## Ti2Ga3 on CdSe(000-1)
ML-DFT (r2SCAN) results
specific interface energy γ_i: 0.3 J m⁻²

## CuS on top of GaAs(100)
ML-DFT (r2SCAN) results
specific interface energy γ_i: 0.4 J m⁻²